A fitted model's guesses for real and hypothetical materials (not simulated directly)

Q: What does ML-r2SCANh give for ScGeO₂(BO₃) in Pnnm (remark: without LO-TO splitting)?
A: The ω_max(Γ) is 1416 cm^-1.

Q: What does ML-r2SCAN+U give for NaTeVO₄ in Pna2₁ (remark: without LO-TO splitting)?
A: The ω_max(Γ) is 833 cm^-1.

Q: What does ML-r²SCAN give for Sn₅As₂O₂ in P4/mmm (remark: without LO-TO splitting)?
A: The ω_max(Γ) is 381 cm^-1.

Task: estimate the ML-r²SCAN result for CuAsAlO₆ in P3̄1c (remark: without LO-TO splitting).
Answer: ω_max(Γ) 738 cm^-1

Q: What does ML-r2SCAN+U give for LaLu₂TiO₆ in P1̄ (remark: without LO-TO splitting)?
A: The ω_max(Γ) is 663 cm^-1.

Task: estimate the ML-r2SCANh result for Fe2TiO5 in Cmcm (remark: without LO-TO splitting).
Answer: ω_max(Γ) 788 cm^-1

Task: estimate the ML-r2SCAN+rVV10 result for LaOCl in R-3m (remark: without LO-TO splitting).
Answer: ω_max(Γ) 435 cm^-1

Task: estimate the ML-r²SCAN result for InZrF₅ in P2₁/c (remark: without LO-TO splitting).
Answer: ω_max(Γ) 595 cm^-1

Task: estimate the ML-r2SCAN+U result for FeOF in I4/mmm (remark: without LO-TO splitting).
Answer: ω_max(Γ) 699 cm^-1

Task: estimate the ML-r²SCAN result for BiFO₄ in Cc (remark: without LO-TO splitting).
Answer: ω_max(Γ) 1028 cm^-1

Task: estimate the ML-r²SCAN result for Ca₄NF₅ in Immm (remark: without LO-TO splitting).
Answer: ω_max(Γ) 493 cm^-1

Q: What does ML-r²SCAN give for CsTmO₂ in P6₃/mmc (remark: without LO-TO splitting)?
A: The ω_max(Γ) is 506 cm^-1.

Task: estimate the ML-r2SCAN+rVV10 result for CaSn(H₂PO₂)₆ in R3̄ (remark: without LO-TO splitting).
Answer: ω_max(Γ) 2615 cm^-1

Q: What does ML-r2SCANh give for UMoSe4O2 in P63cm (remark: without LO-TO splitting)?
A: The ω_max(Γ) is 684 cm^-1.

Task: estimate the ML-r²SCAN result for Hf₅NiSb₃ in P6₃/mcm (remark: without LO-TO splitting).
Answer: ω_max(Γ) 232 cm^-1

Q: What does ML-r2SCAN+U give for CaLaFeSbO₆ in P1 (remark: without LO-TO splitting)?
A: The ω_max(Γ) is 679 cm^-1.

Task: estimate the ML-r2SCAN+rVV10 result for CuAu₂TaSe₄ in P4̄2m (remark: without LO-TO splitting).
Answer: ω_max(Γ) 260 cm^-1

Task: estimate the ML-r2SCAN+rVV10 result for CePtSe₂O₂ in P1̄ (remark: without LO-TO splitting).
Answer: ω_max(Γ) 541 cm^-1

Task: estimate the ML-r2SCAN+rVV10 result for AgScTe2 in P3m1 (remark: without LO-TO splitting).
Answer: ω_max(Γ) 233 cm^-1

Task: estimate the ML-r2SCAN+rVV10 result for AlPSeS₃ in P1 (remark: without LO-TO splitting).
Answer: ω_max(Γ) 555 cm^-1

Task: estimate the ML-r2SCAN+U result for RbNiPO₄ in Pna2₁ (remark: without LO-TO splitting).
Answer: ω_max(Γ) 1157 cm^-1

Task: estimate the ML-r²SCAN result for CsTlMgSnO₄ in C2/c (remark: without LO-TO splitting).
Answer: ω_max(Γ) 724 cm^-1

Q: What does ML-r2SCAN+U give for Al2Cr14BiSb7O36 in C2/c (remark: without LO-TO splitting)?
A: The ω_max(Γ) is 812 cm^-1.

Task: estimate the ML-r2SCAN+rVV10 result for TlScGeCl₆ in P312 (remark: without LO-TO splitting).
Answer: ω_max(Γ) 309 cm^-1

Q: What does ML-r2SCAN+U give for Sr2NbNdO6 in C2/m (remark: without LO-TO splitting)?
A: The ω_max(Γ) is 782 cm^-1.

Task: estimate the ML-r2SCAN+rVV10 result for WMo₃Se₂S₆ in P6̄m2 (remark: without LO-TO splitting).
Answer: ω_max(Γ) 465 cm^-1

Q: What does ML-r²SCAN give for Li₆Ga₅N₇ in R3m (remark: without LO-TO splitting)?
A: The ω_max(Γ) is 743 cm^-1.

Q: What does ML-r2SCAN+rVV10 give for Hf₄AlGe₃Sb₈Se₂₄ in P3̄m1 (remark: without LO-TO splitting)?
A: The ω_max(Γ) is 292 cm^-1.

Q: What does ML-r²SCAN give for K₂CaCeO₄ in P2/m (remark: without LO-TO splitting)?
A: The ω_max(Γ) is 517 cm^-1.

Q: What does ML-r²SCAN give for monoclinic KHoW₂O₈ (remark: without LO-TO splitting)?
A: The ω_max(Γ) is 943 cm^-1.

Q: What does ML-HSEsol give for LiCuAl₂Te₄ in I4̄2m (remark: without LO-TO splitting)?
A: The ω_max(Γ) is 388 cm^-1.

Task: estimate the ML-r²SCAN result for Ca15PbGe16O48 in Cm (remark: without LO-TO splitting).
Answer: ω_max(Γ) 780 cm^-1